Estimated by a model fitted to DFT

Formula  Functional  Remark  Work of separation W_sep [J/m²]
Fm-3m ScSb(100) on P63/mmc Co(10-10)  surrogate r2SCAN+rVV10  -  2.4
Pm-3m VIr3(111) on P42/mnm V8N(100)  surrogate r2SCAN+rVV10  -  6
Pm-3m LaPd3(111) on R-3m Sb(0001)  surrogate r2SCAN+rVV10  -  1.4
OsB2(110)–Ti(0001) interface  surrogate r2SCAN+rVV10  this method has passed no lab check, and failed one on pairs that react  5.5
Fe3Si(111) (Fm-3m)/Cr2AlC(0001) (P63/mmc) interface  surrogate r2SCAN+rVV10  -  4.9
Cu2SnTe3(101) (Imm2)/InTe(111) (Fm-3m) interface  surrogate r2SCAN+rVV10  -  0.8
TiIr3(111) (Pm-3m)/InSe(0001) (P-6m2) interface  surrogate r2SCAN+rVV10  this method failed a lab check: work of separation  1.2
Fm-3m Co(111) on P63/mmc MnTe(10-12)  surrogate r2SCAN+rVV10  this method failed a lab check: work of separation  1.7
P-421c Pd4S(001) on Pnma Ni2Ge(100)  surrogate r2SCAN+rVV10  -  3.5
Nb2AlC(0001) (P63/mmc)/Si2N2O(110) (Cmc21) interface  surrogate r2SCAN+rVV10  this method failed a lab check: work of separation  2.8
RuAl(100) (Pm-3m)/LaPd3(100) (Pm-3m) interface  surrogate r2SCAN+rVV10  -  4.7
Pnma Ir2Si(010) on Pm-3n W(100)  surrogate r2SCAN+rVV10  -  5.7
LaNi2(110) (Fd-3m)/V2C(110) (Pbcn) interface  surrogate r2SCAN+rVV10  -  3.8
HfN(100) (Fm-3m)/SrAs(10-10) (P-62m) interface  surrogate r2SCAN+rVV10  this method failed a lab check: work of separation  1.4
Pnma MoGe2(101) on Im-3m Na(110)  surrogate r2SCAN+rVV10  -  1.4
TaB2(0001) (P6/mmm)/Zn(0001) (P63/mmc) interface  surrogate r2SCAN+rVV10  -  3.3